Formula, Space group, Method, Remark, Result
cubic Yb₂Se₃, Ia3̄, ML-PBEsol, without LO-TO splitting, highest optical phonon frequency at Γ 192 1/cm
orthorhombic ordered Rb₀.₂₅K₀.₅Li₀.₂₅Br, Cmcm, ML-r2SCAN+rVV10, -, mh* 4.3 m₀